A machine-learned model estimated all of the following values to approximate the stated functional; they are not calculations or measurements. Some random noise has been added.

The interfacial segregation energy that ML-DFT-r2SCAN assigns to the yttrium/silicon (110) heterointerface hosting an interstitial O atom (remark: an idealized interface) is -3.3 eV.
Modelling Na on Sc's site next to interstitial O in cubic Sc2O3 (Ia-3) with ML-DFT-HSE06, one finds that the binding energy of the complex (positive = bound) for neutral defects is 0.63 eV.
The ML-r2SCAN+rVV10 relaxed separation work (lower of the values for leaving the impurity on the film or on the substrate) for sodium oxide (111) covered first with Mg at 3.8 atoms per nm² and then with molybdenum (110) (remark: this method failed a lab check: a work of adhesion's change between two substrates) is 1.5 J/m^2.
For an In–Ru defect pair (In_W–Ru_i) in 2H-tungsten disulphide (P6_3/mmc), ML-DFT-HSE06 gives the complex binding energy (neutral pair from neutral constituents, positive means attraction) as about 1.6 eV.
ML-DFT-r2SCAN best-site segregation energy for the Ti interstitial at the silicon (111) face beneath a layer of lithium (remark: an idealized interface): -0.34 eV.
The ML-DFT-r2SCAN value of the dopant segregation energy (positive if the dopant prefers the semiconductor interior to every interface site) for Ga substituting for Ge where erbium monosilicide meets germanium (110) (remark: an idealized interface) is -0.3 eV.
With exchange and correlation described by ML-DFT-r2SCAN, the interfacial segregation energy for an interstitial Sc atom in the interfacial region of YPd3 (relaxed from COD 1522384)/germanium (100) (remark: an idealized interface) is -1.18 eV.
Next is the O_i–Zr_i pair in diamond cubic silicon (Fd-3m, no. 227), where ML-DFT-HSE06 puts the binding energy (positive if they attract) (between neutral defects) at 0.78 eV.
With exchange and correlation described by ML-DFT-r2SCAN, the segregation energy (best interface site versus semiconductor bulk, negative values favour pile-up) for an interface between ErZn12 and SiGe (110) containing a substitutional Zn atom (remark: an idealized interface) is about -1.0 eV.
The value we adopt for the ML-DFT-r2SCAN interfacial segregation energy of the B_Si substitutional defect placed at the a-Lu0.8Ti0.2O1.6-on-silicon (100) interface (remark: an idealized interface; a learned potential made the glass) is -1.0 eV.
